Surrogate-model predictions

Ir(111)/MoO2(100) interface by ML-r2SCAN+rVV10 (remark: this method has passed no lab check, and failed one on pairs that react) -> interface separation energy 1.83 J m⁻²
tetragonal Zr3Ge(100) on a cubic TmMg(100) substrate by ML-r2SCAN+rVV10 -> work of separation per unit area 2.79 J m⁻²
monoclinic NbSb2(10-1) on a rhombohedral LiCoO2(0001) substrate by ML-r2SCAN+rVV10 (remark: this method failed a lab check: work of separation) -> work of separation per unit area 0.65 J m⁻²
cubic TaN(100) on a cubic LaTe(100) substrate by ML-r2SCAN+rVV10 -> work of separation per unit area 1.39 J m⁻²
hexagonal Re(10-11) on a trigonal HfS2(0001) substrate by ML-r2SCAN+rVV10 (remark: this method failed a lab check: work of separation) -> work of separation per unit area 1.34 J m⁻²
Ca(111)/Y2Si2O7(111) interface by ML-r2SCAN+rVV10 (remark: this method failed a lab check: a work of adhesion's change between two substrates) -> interface separation energy 1.38 J m⁻²
cubic C(100) on a rhombohedral CdCl2(0001) substrate by ML-r2SCAN+rVV10 -> work of separation per unit area 0.67 J m⁻²
tetragonal WSi2(110) on a cubic ZrRu(100) substrate by ML-r2SCAN+rVV10 -> work of separation per unit area 4.81 J m⁻²
hexagonal NbN(10-12) on a tetragonal Mo3B2(110) substrate by ML-r2SCAN+rVV10 -> work of separation per unit area 4.71 J m⁻²
TiSi2(010) [Cmcm] on a tetragonal Nb4N5(001) substrate by ML-r2SCAN+rVV10 -> work of separation per unit area 2.79 J m⁻²
tetragonal InGaSb2(100) [zincblende (110)] on a tetragonal BaSrTi2O6(100) [perovskite (110)] substrate by ML-r2SCAN+rVV10 -> work of separation per unit area 0.78 J m⁻²
cubic CdTe(110) on a rhombohedral CaCN2(01-12) substrate by ML-r2SCAN+rVV10 -> work of separation per unit area 0.32 J m⁻²
trigonal Sc2C(0001) on a rhombohedral PtTe(0001) substrate by ML-r2SCAN+rVV10 -> work of separation per unit area 2.24 J m⁻²
hexagonal NiSb(0001) on a tetragonal VNi3(112) substrate by ML-r2SCAN+rVV10 -> work of separation per unit area 3.91 J m⁻²
hexagonal PtSn(10-10) on a cubic AlAs(110) substrate by ML-r2SCAN+rVV10 (remark: this method failed a lab check: work of separation) -> work of separation per unit area 1.64 J m⁻²
cubic Ir2P(100) on a cubic CaO(100) substrate by ML-r2SCAN+rVV10 (remark: this method failed a lab check: work of separation) -> work of separation per unit area 1.32 J m⁻²